Rough figures, taken from calculations and perturbed at random.

Estimated valence offset (film less substrate) for yttrium oxyfluoride (0001) on top of Na₃OCl (100) (approximate r2SCAN+rVV10 with HSE06 band edges): -1.53 eV.
The approximate r2SCAN+rVV10 with HSE06 band edges functional places the valence offset (film less substrate) for iron diphosphide (001) on top of niobium pentoxide (100) at about 2.77 eV.
The valence offset (film less substrate) obtained with approximate r2SCAN+rVV10 with HSE06 band edges for indium antimonide (110) on top of phosphorus (010) is -0.15 eV.
We report the approximate r2SCAN+rVV10 with HSE06 band edges valence offset (film less substrate) for tetragonal germanium dioxide (101) on top of hexagonal boron nitride (0001) as about -2.0 eV.
At the approximate r2SCAN+rVV10 with HSE06 band edges level, the valence offset (film less substrate) for lead zirconate (100) on top of monoclinic hafnium oxide (111) is about 2.17 eV.
The short answer is that the approximate r2SCAN+rVV10 with HSE06 band edges valence offset (film less substrate) for P-4m2 AlInAs2(001) [zincblende (100)] on R-3m LaCuO2(01-12) is about 2.18 eV.
As for xenon (110) on top of monoclinic alumina (100), the valence offset (film less substrate) with approximate r2SCAN+rVV10 with HSE06 band edges comes out at -0.74 eV.
Approximate r2SCAN+rVV10 with HSE06 band edges predicts the valence offset (film less substrate) for I-42d ZnGeAs2(110) on F-43m CdS(110) to be about 1.1 eV.
With exchange and correlation described by approximate r2SCAN+rVV10 with HSE06 band edges, the valence offset (film less substrate) for Pbcn MgTe2O5(110) on I-4 ZnIn2Te4(100) is -1.7 eV.
Using approximate r2SCAN+rVV10 with HSE06 band edges, we find that the valence offset (film less substrate) for calcium orthostannate (010) on top of lanthanum rhodate (110) is about -2.35 eV.
For niobium dioxide (100) on top of cubic boron nitride (110), the valence offset (film less substrate) at the approximate r2SCAN+rVV10 with HSE06 band edges level of theory is about 1.2 eV.
Density functional theory with approximate r2SCAN+rVV10 with HSE06 band edges puts the valence offset (film less substrate) for NbBO₄ (100) on top of tetragonal germanium dioxide (110) at about -0.49 eV.
Checked the approximate r2SCAN+rVV10 with HSE06 band edges valence offset (film less substrate) for scandium disilicate (110) on top of tetragonal germanium dioxide (100) and got about 0.35 eV.
In the case of Sr₃Ti₂O₇ (001) on top of AlInAs₂ (001) [zincblende (100)], the valence offset (film less substrate) from approximate r2SCAN+rVV10 with HSE06 band edges is about -2.3 eV.
For tin dioxide (101) on top of tungsten diselenide (0001), the approximate r2SCAN+rVV10 with HSE06 band edges valence offset (film less substrate) is -2.68 eV.
Next is AlGaAs₂ (001) [zincblende (100)] on top of CZTSe (100), where approximate r2SCAN+rVV10 with HSE06 band edges puts the valence offset (film less substrate) at about 0.82 eV.
